Estimates, from a fitted model

# ML-estimated static dielectric constant; ML-estimated formation enthalpy [eV/atom]
CaGeSnS5 17.0 -0.96
Tb4Ti(SO)4 26.6 -3.03
Cs2Ga2O4 9.9 -2.12
K8LaPt3Cl17 5.9 -1.78
Ba6Mn2C6O 17.7 -0.53
Ca2LaB5O11 9.4 -3.12
Sr4Ti2PtO10 22.7 -2.94
LaCsO8Se2 9.9 -1.81
DyCl0.8Br0.2O 12.4 -3.42
ErTiNbO6 25.5 -3.36
Ba2Bi0.5As0.5NbCe0.018O6.036 54 -2.73
MgGeTeO6 9.6 -1.92
Sr4CaTa4O15 34.4 -3.31
LiAlC 13.8 -0.37
RbNaWO4 5.9 -2.32
Ca0.89Sr0.11MnO3 38.8 -2.58